Estimates, from a fitted model

For each compound: ML-estimated elastic constant C13 [GPa]; ML-estimated atomic volume Ω [Å³/atom]; ML-estimated microhardness [GPa]
Ni0.98Mg0.02F2 is 89, 11.06, 3.20
Ti3N4 (trititanium tetranitride) (space group P63/m) is 135, 9.83, 16.0
CoGe2 (cobalt digermanide) is 83, 14.39, 6.7
Co2.7Pt1.3 (space group P63/mmc) is 138, 12.51, 2.01
La1.26Sr0.74CuO4 is 86, 13.32, 6.5
Rh5As3 is 164, 14.54, 6.4
Sr(HO)2 is 10.4, 11.96, 2.54
As0.98P0.02 is 36.7, 22.4, 1.42
Ti0.9Er0.1B1.97 is 92, 8.97, 24.5
Y0.98Co0.02VO4 is 81, 13.27, 6.9
YPd2Cu2C is 103, 14.22, 4.20
La2Ni2O5 is 92, 12.35, 7.5
YNi2B2N is 136, 10.72, 12.9
Ce(OK)3 is 23.6, 20.7, 2.22